Machine-learning estimates, not calculations

{"formula": "WB(001)/Mo3Ge(100) interface", "xc": "ML-predicted r²SCAN+rVV10", "interfacial work of separation [J/m²]": 4.06}
{"formula": "PdS2(001)/LiF(100) interface", "xc": "ML-predicted r²SCAN+rVV10", "interfacial work of separation [J/m²]": 0.28}
{"formula": "Bi2Ru2O7(111)/Cs2GeF6(111) interface", "xc": "ML-predicted r²SCAN+rVV10", "remark": "this method failed a lab check: work of separation", "interfacial work of separation [J/m²]": 0.33}
{"formula": "P63/mcm Hf5Al3N(10-10) on I-42d AgInS2(110)", "xc": "ML-predicted r²SCAN+rVV10", "remark": "this method failed a lab check: work of separation", "interfacial work of separation [J/m²]": 2.26}